# Neural-network predictions for real and hypothetical materials (not simulated directly)

Crystal; Functional; Remark; Result
Pmn21 Te2SO7(010) on F-43m BP(110); ML-r2SCAN+rVV10 with HSE06 band edges; -; barrier height for electrons going from BP to Te₂SO₇ -0.63 eV
tetragonal MgF₂(101)/cubic PbS(111); ML-r2SCAN+rVV10 with HSE06 band edges; -; barrier height for electrons going from PbS to MgF₂ 2.74 eV
cubic CaS(100)/cubic Cu₂O(110); ML-r2SCAN+rVV10 with HSE06 band edges; -; barrier height for electrons going from Cu₂O to CaS 0.55 eV
cubic La₂O₃(110)/tetragonal Hg₂GeSe₄(001), fit 2; ML-r2SCAN+rVV10 with HSE06 band edges; -; barrier height for electrons going from Hg₂GeSe₄ to La₂O₃ 2.79 eV
P4/nmm LaOF(101) on P-3m1 SrMg2N2(0001); ML-r2SCAN+rVV10 with HSE06 band edges; -; barrier height for electrons going from SrMg₂N₂ to LaOF 0.37 eV
orthorhombic YCuS₂(101)/tetragonal LaOF(101); ML-r2SCAN+rVV10 with HSE06 band edges; -; barrier height for electrons going from LaOF to YCuS₂ -1.83 eV
trigonal MgCl₂(0001)/monoclinic Cu₂GeSe₃(010); ML-r2SCAN+rVV10 with HSE06 band edges; -; barrier height for electrons going from Cu₂GeSe₃ to MgCl₂ 2.90 eV
tetragonal SnO(001)/cubic SrO(100), fit 2; ML-r2SCAN+rVV10 with HSE06 band edges; -; barrier height for electrons going from SrO to SnO -3.70 eV
Pnma LaGaO3(100) on I-42m Cu2ZnGeS4(110), fit 2; ML-r2SCAN+rVV10 with HSE06 band edges; -; barrier height for electrons going from Cu₂ZnGeS₄ to LaGaO₃ 1.34 eV
cubic CdO(100)/cubic InP(110); ML-r2SCAN+rVV10 with HSE06 band edges; -; barrier height for electrons going from InP to CdO -1.60 eV
orthorhombic Cu₂CdSiS₄(010)/rhombohedral Bi₂Se₃(0001); ML-r2SCAN+rVV10 with HSE06 band edges; -; barrier height for electrons going from Bi₂Se₃ to Cu₂CdSiS₄ 2.08 eV
C2/m AlNbO4(110) on I-42d CaGeN2(001); ML-r2SCAN+rVV10 with HSE06 band edges; -; barrier height for electrons going from CaGeN₂ to AlNbO₄ -0.93 eV
P63mc InN(10-10) on Ibam Na3AgO2(001); ML-r2SCAN+rVV10 with HSE06 band edges; -; barrier height for electrons going from Na₃AgO₂ to InN -1.58 eV
hexagonal YCuO₂(112̄0)/orthorhombic LaInO₃(001); ML-r2SCAN+rVV10 with HSE06 band edges; -; barrier height for electrons going from LaInO₃ to YCuO₂ 0.77 eV
tetragonal CaMoO₄(001)/orthorhombic KNbO₃(010), fit 3; ML-r2SCAN+rVV10 with HSE06 band edges; -; barrier height for electrons going from KNbO₃ to CaMoO₄ 0.76 eV
Fm-3m CaF2(111) on I-42d AgGaS2(110); ML-r2SCAN+rVV10 with HSE06 band edges; -; barrier height for electrons going from AgGaS₂ to CaF₂ 3.05 eV
hexagonal GaN(101̄0)/cubic CdTe(100), fit 2; ML-r2SCAN+rVV10 with HSE06 band edges; -; barrier height for electrons going from CdTe to GaN 0.85 eV
trigonal ZrS₂(0001)/tetragonal BaTiO₃(100); ML-r2SCAN+rVV10 with HSE06 band edges; -; barrier height for electrons going from BaTiO₃ to ZrS₂ -1.48 eV
trigonal SrMg₂Sb₂(101̄1)/orthorhombic Sr₂Nb₂O₇(010), fit 2; ML-r2SCAN+rVV10 with HSE06 band edges; -; barrier height for electrons going from Sr₂Nb₂O₇ to SrMg₂Sb₂ 1.16 eV
SiO₂(100) (P4₁2₁2)/InSe(0001) (P6₃/mmc); ML-r2SCAN+rVV10 with HSE06 band edges; -; barrier height for electrons going from InSe to SiO₂ 3.56 eV
P63/m Si3N4(10-10) on P212121 BaGeO3(001); ML-r2SCAN+rVV10 with HSE06 band edges; -; barrier height for electrons going from BaGeO₃ to Si₃N₄ 2.66 eV
cubic ErNiSb(110)/hexagonal CrSi₂(101̄0); ML-r2SCAN+rVV10 with HSE06 band edges; 4f levels left out; barrier height for electrons going from CrSi₂ to ErNiSb -0.91 eV
tetragonal MgF₂(101)/cubic BP(111)B; ML-r2SCAN+rVV10 with HSE06 band edges; -; barrier height for electrons going from BP to MgF₂ 2.66 eV
Pnma Mg2SiO4(101) on I4/mmm Ba2SnO4(001); ML-r2SCAN+rVV10 with HSE06 band edges; -; barrier height for electrons going from Ba₂SnO₄ to Mg₂SiO₄ 1.70 eV
orthorhombic LaYO₃(100)/cubic Ag₃PO₄(110); ML-r2SCAN+rVV10 with HSE06 band edges; -; barrier height for electrons going from Ag₃PO₄ to LaYO₃ 4.40 eV
orthorhombic BaPdS₂(010)/trigonal Te(101̄0); ML-r2SCAN+rVV10 with HSE06 band edges; -; barrier height for electrons going from Te to BaPdS₂ 0.18 eV
cubic Lu₂Sn₂O₇(110)/tetragonal BiOF(001); ML-r2SCAN+rVV10 with HSE06 band edges; -; barrier height for electrons going from BiOF to Lu₂Sn₂O₇ 0.37 eV
tetragonal TeO₂(110)/tetragonal Bi₂O₂Se(101); ML-r2SCAN+rVV10 with HSE06 band edges; -; barrier height for electrons going from Bi₂O₂Se to TeO₂ 1.96 eV
4H SiC(112̄0)/cubic Gd₂Ti₂O₇(100); ML-r2SCAN+rVV10 with HSE06 band edges; 4f levels left out; barrier height for electrons going from Gd₂Ti₂O₇ to SiC 1.24 eV
orthorhombic YCuS₂(100)/cubic AgCl(110); ML-r2SCAN+rVV10 with HSE06 band edges; -; barrier height for electrons going from AgCl to YCuS₂ 1.24 eV
rhombohedral Ba₂BiSbO₆(112̄0)/rhombohedral RbHoSe₂(101̄4); ML-r2SCAN+rVV10 with HSE06 band edges; 4f levels left out; barrier height for electrons going from RbHoSe₂ to Ba₂BiSbO₆ -0.93 eV
R3m GeTe(11-20) on I-42m Cu2CdGeSe4(001); ML-r2SCAN+rVV10 with HSE06 band edges; -; barrier height for electrons going from Cu₂CdGeSe₄ to GeTe 0.17 eV